Machine-learning estimates, not calculations

Task: estimate the estimated r²SCAN+rVV10 result for dysprosium dihydride (111) on a calcium sulfate (100) substrate (remark: this method failed a lab check: work of separation).
Answer: work of separation 0.85 J/m²

Q: What does estimated r²SCAN+rVV10 give for ditantalum nitride (10-10) on a trinickel silicide (110) substrate?
A: The work of separation is 4.36 J/m².

Task: estimate the estimated r²SCAN+rVV10 result for P-62m Pd2Si(11-21) on Fd-3m YPt2(111).
Answer: work of separation 3.25 J/m²

Q: What does estimated r²SCAN+rVV10 give for Ti4O5(001) on a hafnium carbide (100) substrate?
A: The work of separation is 2.26 J/m².

Q: What does estimated r²SCAN+rVV10 give for Ag3Sn(100) on a cubic zirconia(111) substrate (remark: this method failed a lab check: work of separation)?
A: The work of separation is 0.6 J/m².

Q: What does estimated r²SCAN+rVV10 give for bismuth ruthenate (111) on a cesium hexachloroplumbate(IV) (111) substrate (remark: this method failed a lab check: work of separation)?
A: The work of separation is 1.22 J/m².

Task: estimate the estimated r²SCAN+rVV10 result for CuPd(110) bonded to sodium oxide (110) (antifluorite structure) (remark: this method failed a lab check: a work of adhesion's change between two substrates).
Answer: work of separation 1.36 J/m²

Q: What does estimated r²SCAN+rVV10 give for TiPtGe(110) on a lithium hydride (100) substrate?
A: The work of separation is 1.24 J/m².

Task: estimate the estimated r²SCAN+rVV10 result for F-43m GaN(110) on Pna21 CdP2(100).
Answer: work of separation 0.76 J/m²

Q: What does estimated r²SCAN+rVV10 give for niobium monoxide (100) on a tungsten carbide (10-10) substrate?
A: The work of separation is 6.51 J/m².

Q: What does estimated r²SCAN+rVV10 give for Fm-3m ZrB12(111) on Im-3m W(100)?
A: The work of separation is 6.19 J/m².

Q: What does estimated r²SCAN+rVV10 give for thorium(110) on a Nb3Au(100) substrate?
A: The work of separation is 3.39 J/m².

Task: estimate the estimated r²SCAN+rVV10 result for CaIn2P2(0001) on a tetragonal barium titanate (110) substrate.
Answer: work of separation 1.17 J/m²

Q: What does estimated r²SCAN+rVV10 give for P4mm BaTiO3(110) on P21/c Ba3As14(010)?
A: The work of separation is 0.7 J/m².

Q: What does estimated r²SCAN+rVV10 give for Fd-3m ZrW2(111) on I4/mcm V5Si3(101)?
A: The work of separation is 5.52 J/m².

Task: estimate the estimated r²SCAN+rVV10 result for nickel carbide (01-12) on a zinc fluoride (100) substrate (remark: this method failed a lab check: work of separation).
Answer: work of separation 1.1 J/m²